ML-DFT (r2SCAN) predicts that the (201) Al2 La1 V1 surface (Pmmn) has a r2SCAN-calculated adsorption energy E_ads for CO of -2.12 eV.
ML-r2SCAN+rVV10 predicts that Be6TiSe8 (Fm-3m) has a shear modulus of 41.6 GPa.